Rough figures, taken from calculations and perturbed at random

baddeleyite-type HfO2, Lu_Hf-W_Hf complex by approximate HSE06 -> (0/-1) level measured from the valence band maximum 4.13 eV
4H-SiC, Mg_Si-Si_C pair by approximate HSE06 (remark: Mg_Si–Si_C(+4) may not be converged) -> binding energy (positive if they attract) (Mg_Si(+1) + Si_C(+1) + 2 h⁺ → Mg_Si–Si_C(+4)) 4.8 eV
h-BN in P63/mmc, aluminum in place of one boron atom paired with a beryllium atom occupying a boron site by approximate HSE06 -> thermodynamic charge transition level (0/-1) from the valence band 0.99 eV
α-quartz SiO2, one N atom in place of a host O atom in the first coordination shell of substitutional B on the Si site by approximate HSE06 -> +1/0 ionization level above the VBM 2.79 eV